# Approximate values from a learned model for known or invented materials

Formula	Functional	Unrelaxed work of adhesion [J/m^2]
TaSe₂ contact to 1L-ZrSe₂	ML-r2SCAN+rVV10	0.26
Ni(111) contact to 1L-WSi₂N₄	ML-r2SCAN+rVV10	0.51
monolayer GaS on 1T-TaSe2	ML-r2SCAN+rVV10	0.26
Al(100) contact to 1L-SnSe	ML-r2SCAN+rVV10	0.59
Td-MoTe₂ contact to 1L-GeS	ML-r2SCAN+rVV10	0.31
Cd(0001) contact to 1L-phosphorene	ML-r2SCAN+rVV10	0.54
Ru(0001) contact to 1L-phosphorene	ML-r2SCAN+rVV10	3.80
TaN(110) contact to 1L-MoSi₂N₄	ML-r2SCAN+rVV10	1.15
Cd(101̄0) contact to 1L-TiS₃	ML-r2SCAN+rVV10	0.48
1T-TaSe₂ contact to 1L-HfSe₂	ML-r2SCAN+rVV10	0.26
Ti(112̄0) contact to 1L-ZrSe₃	ML-r2SCAN+rVV10	5.87
TiC(100) contact to 1L-ZrSe₂	ML-r2SCAN+rVV10	0.54